Approximate values: calculated results with some random noise added.

Note on largely disordered Zr3Rh on amorphous Al2O3 with 2 O/nm² between them (remark: a learned potential made the glass): unrelaxed work of adhesion with approximate r2SCAN meta-GGA is 3.33 J/m^2.
Density functional theory with approximate r2SCAN meta-GGA puts the unrelaxed work of adhesion for crystalline IrRu/amorphous alumina (remark: a learned potential made the glass) at about 1.64 J/m^2.
For SnTi on amorphous HfSiO4 (remark: a learned potential made the glass), we find the approximate r2SCAN meta-GGA unrelaxed work of adhesion to be about 0.67 J/m^2.
Approximate r2SCAN meta-GGA predicts the unrelaxed work of adhesion for crystalline IrNi/amorphous alumina, interfacial oxygen 2 nm⁻² (remark: a learned potential made the glass) to be 1.71 J/m^2.
For monolayer SnSe2 on Au(111), the rigid work of separation at the approximate r2SCAN+rVV10 level of theory is 0.92 J/m^2.
The table lists the approximate r2SCAN+rVV10 rigid work of separation for monolayer MoSe2 on NiTe2 as 0.16 J/m^2.
